Estimates for ideal, clean interfaces

[surrogate r²SCAN+rVV10] Mo(100)/MgTa₂O₆(100) (remark: this method failed a lab check: work of separation): W_sep = 2 J/m^2
[surrogate r²SCAN+rVV10] Ta(110)/CaGa₄O₇(110) (remark: this method failed a lab check: work of separation): W_sep = 2.6 J/m^2
[surrogate r²SCAN+rVV10] Pm-3m SrMg(100) on I4/m CsAgO(110) (remark: this method failed a lab check: work of separation): W_sep = 0.9 J/m^2
[surrogate r²SCAN+rVV10] ZrGeTe₄(010)/ZnSiAs₂(110): W_sep = 0.3 J/m^2
[surrogate r²SCAN+rVV10] ScPt(110)/Ti₂GaC(101̄0): W_sep = 1.8 J/m^2
[surrogate r²SCAN+rVV10] ZrSi(001)/V(100): W_sep = 3.5 J/m^2
[surrogate r²SCAN+rVV10] TiN(100)/Ir₃Si₄(100): W_sep = 2.1 J/m^2
[surrogate r²SCAN+rVV10] Ti(101̄0)/Bi₂Se₃(0001) (remark: this method failed a lab check: work of separation): W_sep = 3.2 J/m^2
[surrogate r²SCAN+rVV10] Im-3m W(110) on F-43m SiGe(110) (remark: this method failed a lab check: work of separation): W_sep = 3.8 J/m^2
[surrogate r²SCAN+rVV10] PaN(100)/Mo₂B(001): W_sep = 3.5 J/m^2
[surrogate r²SCAN+rVV10] RaF₂(111)/ZnTe(111)A: W_sep = 0.8 J/m^2
[surrogate r²SCAN+rVV10] NdGa₂(101̄1)/ZnO(112̄0) (remark: this method failed a lab check: work of separation): W_sep = 1.9 J/m^2